Approximate values from a learned model for known or invented materials (not calculations):

ML-r2SCAN meta-GGA run on Pb3Ti on amorphous ZrO2 (remark: a learned potential made the glass) finished: unrelaxed work of separation = 1.0 J/m²
ML-r2SCAN meta-GGA run on interface between crystalline Ru and a-HfSiO4, with 7 O/nm² at the interface (remark: a learned potential made the glass) finished: unrelaxed work of separation = 0.7 J/m²
ML-r2SCAN meta-GGA run on interface between Au3Zr and a-HfO2 (remark: a learned potential made the glass) finished: unrelaxed work of separation = 2.1 J/m²
ML-r2SCAN meta-GGA run on AlTi on amorphous HfO2 (remark: a learned potential made the glass) finished: unrelaxed work of separation = 2.6 J/m²